All results below come from a machine-learned surrogate that estimates what the named method would give; none is a calculation or measurement. Some random noise has been added.

Turning to CuAu (101) on YOF (0001) with sulfur at 13.7 atoms per nm² where the two meet (remark: not checked against measurements), the estimated r2SCAN relaxed separation work (lower of the values for leaving the impurity on the film or on the substrate) amounts to 0.1 J/m².
In estimated r²SCAN+rVV10, the relaxed separation work (lower of the values for leaving the impurity on the film or on the substrate) associated with Ta (110) on LiYF4 (101) with 4.4 nitrogen atoms per square nanometre trapped beneath the film (remark: this method failed a lab check: a work of adhesion's change between two substrates) is 0.74 J/m².
The table lists the estimated r2SCAN work of adhesion (energy per area to part the interface into relaxed surfaces, leaving the impurity where the energy is lower) for In (101) on NiSi2 (110) with sulfur at a coverage of 0.50 ML between them (remark: not checked against measurements) as about 0.5 J/m².
Within the estimated r2SCAN approximation, the work of adhesion (energy per area to part the interface into relaxed surfaces, leaving the impurity where the energy is lower) for Os (0001) bonded to C54-type TiSi2 (010) with 6.2 manganese atoms per square nanometre in between (remark: not checked against measurements) takes the value 4.6 J/m².
